- HgSn3SbP (space group P21/m): ML-r2SCAN+rVV10 mean interband ε″ (800–2500 nm) 58.3
- Mg2PdGa (space group Cmcm): ML-DFT (r2SCAN) interband imaginary permittivity ε″ at 3 eV 10.1
- Ca6Si2PF (space group Fm-3m): ML-hybrid DFT (HSE06) below-gap reflectance 0.299
- cubic perovskite EuPdH3: ML-DFT (r2SCAN) DOS spin polarization at E_F 48 %
- HfMn4Fe4Ir14Pd (space group Cmmm): ML-DFT (r2SCAN) transport spin polarization 4 %
- Ac2PdAu3As4 (space group R3m): ML-DFT (r2SCAN) interband imaginary permittivity ε″ at 1 eV 19.2
- HgLa2S4 (space group I-4), absolute temperature 300 K: ML-r2SCAN+rVV10 lattice thermal conductivity along the c axis 1.03 W/(m·K)
- Ca5Pd2Ag2 (space group Cmce): ML-DFT (r2SCAN) energy of the lowest-lying plasmon 8.7 eV